Estimates, from a fitted model

Columns: ML-estimated highest phonon frequency [cm⁻¹]; ML-estimated formation enthalpy [eV/atom]; ML-estimated volume per atom [Å³]; ML-estimated elastic modulus [gigapascals]; ML-estimated Debye θ [kelvin]
BaMnSe2I2O8 = 790, -1.41, 17.6, 51, 232
Rb0.02Na0.98I = 122, -1.50, 34, 20.7, 162
CoC = 836, 0.11, 8.2, 308, 633
La0.5Ca0.5C = 1124, -0.34, 19.6, 80, 317
Mn9PdGe7 = 311, -0.23, 14.6, 150, 373
Cs3GaV = 230, -0.02, 51, 9.7, 89.3
TbH6ClC4O6 = 3203, -1.23, 10.8, 34.9, 325
NdAl2Sn2 = 295, -0.47, 25, 76, 256
Hf2N2Se = 614, -1.89, 15.0, 214, 376
La0.83Sr0.17CoO3 = 680, -2.54, 11.3, 203, 455
PbS0.18Se0.82 = 63.0, -0.49, 28, 68, 167
K2HfFe2O6 = 744, -2.35, 14.3, 110, 404
Cu2CdBeTe4 = 468, -0.30, 26, 54, 205
Ru0.9Ir0.1O2 = 737, -1.07, 10.5, 267, 543
Na2Cu(MoO4)2 = 939, -1.93, 13.7, 61, 336
VCu13Si3S16 = 527, -0.55, 17.8, 80, 321